Estimates, from a fitted model

ML-estimated volume per atom [Å³]:
Co3Y2B6 | 10.56
P4/mbm Li3GeF7 | 10.59
Li3RbGeO4 | 12.45
GaO9N | 15.36
CeCrHg3 | 22.5
Au13Cu20Rb3 | 16.32
Au2Mo4O11 | 12.59
RbSnBiS4 | 28.3
P21 KYbNiTeO6 | 12.85
La2K3As3O12 | 14.92
NaTb3O4 | 13.90
Pbcm K0.9Na0.1AsO2 | 17.75
FeMgLiO3 | 9.24
CeCu2Sn | 20.0
BHN3ClO2 | 12.97
K6SrO4 (No. 52) | 20.9